All values below are estimates from a machine-learned model of what the named method would give, not calculations or measurements. Some random noise has been added.

[ML-predicted r2SCAN+rVV10] The work of separation for the In (101)/FeB-structured TiSi (210) stack with F at an areal density of 11.7 nm^-2 between the layers (remark: this method has passed no lab check, and failed one on pairs that react) is about 0.9 J/m^2.
We report the ML-predicted r2SCAN+rVV10 interfacial work of separation (both surfaces relaxed, impurity retained by the one that binds it more strongly) for Au (111) on rock salt-structured HfN (110) with H at an areal density of 4.2 nm^-2 trapped beneath the film (remark: this method has passed no lab check, and failed one on pairs that react) as about 2.02 J/m^2.
Using ML-predicted r2SCAN, we find that the minimum segregation energy (interface minus semiconductor interior, at the most favourable site) for Ta2AlC (MAX phase) on Si (111) with substitutional N on the Si site at the interface (remark: an idealized interface) is -3.72 eV.
The table lists the ML-predicted r2SCAN+rVV10 relaxed work of separation (impurity left on the energetically preferred surface) for the interface between CoAl (110) and Ta-terminated TaN (10-11) (tungsten carbide type) containing N at a dose of 7.8e14 cm^-2 (remark: this method has passed no lab check, and failed one on pairs that react) as 3.6 J/m^2.
Q: What is the ML-predicted r2SCAN+rVV10 relaxed film-substrate work of separation for the Sn (100)/Sc-terminated aluminium diboride-structured ScB2 (0001) interface with N at a coverage of 0.83 ML (remark: this method has passed no lab check, and failed one on pairs that react)? A: about 1.94 J/m^2.
ML-predicted r2SCAN predicts the energy of segregation (dopant at the optimal interface site minus dopant in the semiconductor) for a single Ti interstitial at the plane of contact between Ni2P (relaxed from COD 1537576) and Ge (111) (remark: an idealized interface) to be -3.7 eV.
At the ML-predicted HSE06 level, the association energy (energy released on pairing) for neutral pair from neutral constituents for the Na-Co pair (Naᵢ–Co(Si)) in Si is about 1.3 eV.
The ML-predicted HSE06 data give the interstitial detachment energy (cost of moving the added interstitial far from the cluster, all species neutral) for an extra Zn atom between lattice sites held at a cluster of one Se substituted next to a vacancy in diamond cubic Si (Fd-3m) as about 5.19 eV.
ML-predicted r2SCAN+rVV10 puts the film-substrate work of separation (including relaxation, with the impurity remaining on the surface where it is more stable) for Ir (111)/rutile-structured RuO2 (101) with 8.2 atoms/nm² of Cl between film and substrate (remark: this method has passed no lab check, and failed one on pairs that react) at 0.5 J/m^2.
